Within ML-r2SCAN+U, the Mo$_2$CaO$_4$ (101) surface (I4$_1$/a, #88) (from the bulk band edges) is found to have an ionization potential of 3.10 eV.

Within ML-r2SCAN, the SnBa$_3$O$_5$ (201) surface (P4/ncc, #130) (from the bulk band edges) is found to have an ionization potential of 3.79 eV.

the ScLu$_3$O$_6$ (14$\bar{5}$0) surface (R$\bar{3}$, #148) (from the bulk band edges) was studied in ML-r2SCAN, where its ionization potential equals 5.43 eV.

Within ML-r2SCAN, the (001) facet of titanium orthosilicate (TiSiO$_4$) (I4$_1$/a, #88) (from the bulk band edges) is found to have an ionization potential of 7.93 eV.

Within ML-r2SCAN+rVV10, the ZnBe$_3$Se$_4$ (001) surface (I$\bar{4}$2m, #121) (from the bulk band edges) is found to have an ionization potential of 5.80 eV.

Within ML-r2SCAN, the olivine-type Mg$_2$GeS$_4$ (121) surface (from the bulk band edges) is found to have an ionization potential of 6.87 eV.

Within ML-r2SCAN, the Cs$_2$GeC$_2$O$_5$ (110) surface (F$\bar{4}$3m, #216) (from the bulk band edges) is found to have an ionization potential of 5.05 eV.

Y2BiScS6 (111) (Ibca) (from the bulk band edges) was studied in ML-HSE06, where its ionization potential equals 6.26 eV.

The (110) surface of Bi3GaSe6 (Cmc21) (from the bulk band edges) was studied in ML-HSE06, where its ionization potential equals 5.87 eV.

the SiGeTe$_2$O$_8$ (11$\bar{2}$0) surface (P3c1, #158) (from the bulk band edges) was studied in ML-r2SCAN, where its ionization potential equals 7.79 eV.

The (010) surface of Sr15Ca2PbS18 (P-1) (from the bulk band edges) was studied in ML-r2SCAN+rVV10, where its ionization potential equals 4.53 eV.

The (11$\bar{1}$) facet of yttrium tantalate (YTaO$_4$) (P2/c, #13) (from the bulk band edges) was studied in ML-r2SCAN, where its ionization potential equals 7.54 eV.

the OsNi$_2$Na$_3$O$_6$ (13$\bar{1}$) surface (C2/m, #12) (from the bulk band edges) was studied in ML-r2SCAN+U, where its ionization potential equals 4.12 eV.

Within ML-r2SCAN+rVV10, the Cu$_3$Sc$_2$BaRbS$_6$ (10$\bar{1}$1) surface (P6$_3$/mmc, #194) (from the bulk band edges) is found to have an ionization potential of 3.86 eV.

Within ML-HSE06, the C$_{28}$H$_{22}$N$_4$O$_2$ (001) surface (P$\bar{1}$, #2) (from the bulk band edges) is found to have an ionization potential of 5.62 eV.

Within ML-HSE06, the Al$_2$BaSe$_4$ (001) surface (P4/nbm, #125) (from the bulk band edges) is found to have an ionization potential of 4.61 eV.

Within ML-r2SCAN, the (101) surface of Sr4Zn8TeSe2S8 (P21/c) (from the bulk band edges) is found to have an ionization potential of 4.75 eV.

Within ML-HSE06, the (0001) surface of Ra5Ta4O15 (P-3m1) (from the bulk band edges) is found to have an ionization potential of 5.64 eV.

Within ML-r2SCAN+rVV10, the WZr$_3$N$_6$ (3$\bar{1}$$\bar{2}$1) surface (R3, #146) (from the bulk band edges) is found to have an ionization potential of 5.55 eV.

Within ML-HSE06, the (101) surface of NaTeOF5 (P1) (from the bulk band edges) is found to have an ionization potential of 9.93 eV.

Within ML-HSE06, the IrCuBa$_3$O$_6$ (110) surface (C2/c, #15) (from the bulk band edges) is found to have an ionization potential of 3.16 eV.

Within ML-HSE06, the Ga$_3$LiAs$_2$Te$_2$ (111) surface (P4$_2$/m, #84) (from the bulk band edges) is found to have an ionization potential of 5.30 eV.

the Mn$_2$TeSeN$_4$ (10$\bar{1}$) surface (P2$_1$/c, #14) (from the bulk band edges) was studied in ML-r2SCAN, where its ionization potential equals 4.62 eV.

the Dy$_4$Ba$_3$O$_9$ (01$\bar{1}$2) surface (R32, #155) (from the bulk band edges) was studied in ML-r2SCAN (remark: 4f levels left out), where its ionization potential equals 4.16 eV.